Surrogate-model predictions

BaMoO3(111) (Pm-3m) on a ScPt3(111) (Pm-3m) substrate | ML-r2SCAN+rVV10 | work per unit area to separate the interface into two free surfaces: 4.1 J/m²